Q: What does ML-r²SCAN shifted to the HSE06 gap give for N₁₆Ni₇Sn₈Sr (I4/m)?
A: The refractive index at 589 nm is 3.40.

Q: What does ML-r²SCAN+U shifted to the HSE06 gap give for CoF₂OW (C222)?
A: The refractive index at 589 nm is 2.36.

Q: What does ML-r²SCAN shifted to the HSE06 gap give for Sb₃Se₆Y (P2₁/c)?
A: The refractive index at 589 nm is 4.40.

Task: estimate the ML-r²SCAN+rVV10 shifted to the HSE06 gap result for AsBa₆O₈S₂Tl (C2/c).
Answer: refractive index at 589 nm 2.18

Q: What does ML-r²SCAN+rVV10 shifted to the HSE06 gap give for Ca₃GaSb₃ (R3̄)?
A: The refractive index at 589 nm is 3.94.

Task: estimate the ML-r²SCAN shifted to the HSE06 gap result for TlGaSiO4 (P31c).
Answer: refractive index at 589 nm 1.82

Task: estimate the ML-r²SCAN+U shifted to the HSE06 gap result for AmB₄Co₃O₁₂ (C2).
Answer: refractive index at 589 nm 2.23

Task: estimate the ML-r²SCAN+rVV10 shifted to the HSE06 gap result for FH₅K₆ (C2/m).
Answer: refractive index at 589 nm 1.59

Task: estimate the ML-r²SCAN shifted to the HSE06 gap result for La2(SO4)(MoO3)2 (C2/c).
Answer: refractive index at 589 nm 2.09

Task: estimate the ML-r²SCAN+rVV10 shifted to the HSE06 gap result for KLiTl2Cl8 (I-4).
Answer: refractive index at 589 nm 1.89

Task: estimate the ML-r²SCAN+rVV10 shifted to the HSE06 gap result for AuRbSe₃Zr (Cmcm).
Answer: refractive index at 589 nm 3.47

Task: estimate the ML-r²SCAN+rVV10 shifted to the HSE06 gap result for Br₈CaLi₆ (Fm3̄m).
Answer: refractive index at 589 nm 1.84

Task: estimate the ML-r²SCAN shifted to the HSE06 gap result for CuO₃ScZn (R3m).
Answer: refractive index at 589 nm 2.16

Q: What does ML-r²SCAN+rVV10 shifted to the HSE06 gap give for Br₄Na₂Sr (P4₂/mnm)?
A: The refractive index at 589 nm is 1.74.

Q: What does ML-r²SCAN+rVV10 shifted to the HSE06 gap give for IKO₆Ti (P2₁/c)?
A: The refractive index at 589 nm is 1.92.

Task: estimate the ML-r²SCAN+rVV10 shifted to the HSE06 gap result for S5H8O2 (P21/c).
Answer: refractive index at 589 nm 1.86

Q: What does ML-r²SCAN shifted to the HSE06 gap give for F₅YZn (P1̄)?
A: The refractive index at 589 nm is 1.45.

Q: What does ML-r²SCAN shifted to the HSE06 gap give for BaNaBe2N5 (P63mc)?
A: The refractive index at 589 nm is 2.41.

Q: What does ML-r²SCAN shifted to the HSE06 gap give for F₆NaPdRb (P312)?
A: The refractive index at 589 nm is 1.53.

Q: What does ML-r²SCAN shifted to the HSE06 gap give for NaNb₂O₆Rb (C2/c)?
A: The refractive index at 589 nm is 1.87.

Q: What does ML-r²SCAN shifted to the HSE06 gap give for CsCu₂H₈Y (I422)?
A: The refractive index at 589 nm is 2.18.

Q: What does ML-r²SCAN+rVV10 shifted to the HSE06 gap give for H14C11BrO2F (P-1)?
A: The refractive index at 589 nm is 1.73.

Task: estimate the ML-r²SCAN+U shifted to the HSE06 gap result for CuNbO₇P₂ (P2₁).
Answer: refractive index at 589 nm 1.97

Q: What does ML-r²SCAN shifted to the HSE06 gap give for AgAuK₂O₂ (Pnnm)?
A: The refractive index at 589 nm is 2.08.

Q: What does ML-r²SCAN+rVV10 shifted to the HSE06 gap give for nitryl fluoride (Fdd2)?
A: The refractive index at 589 nm is 1.59.

Task: estimate the ML-r²SCAN+rVV10 shifted to the HSE06 gap result for K2NaInCl4 (P2/m).
Answer: refractive index at 589 nm 1.79

Task: estimate the ML-r²SCAN+rVV10 shifted to the HSE06 gap result for C₁₄H₁₄P₂S₃ (P1̄).
Answer: refractive index at 589 nm 1.98

Q: What does ML-r²SCAN shifted to the HSE06 gap give for LuS₄TiZn (R3m)?
A: The refractive index at 589 nm is 2.86.

Q: What does ML-r²SCAN shifted to the HSE06 gap + SOC give for Cd₂MgO₆W (Fm3̄m)?
A: The refractive index at 589 nm is 2.31.

Task: estimate the ML-r²SCAN+rVV10 shifted to the HSE06 gap result for Rb2NaAlCl6 (Fm-3m).
Answer: refractive index at 589 nm 1.68

Q: What does ML-r²SCAN+rVV10 shifted to the HSE06 gap give for C6H7IO4 (Pccm)?
A: The refractive index at 589 nm is 1.77.

Q: What does ML-r²SCAN+U shifted to the HSE06 gap give for CrNi₂O₂₄P₆V₃ (P1)?
A: The refractive index at 589 nm is 1.93.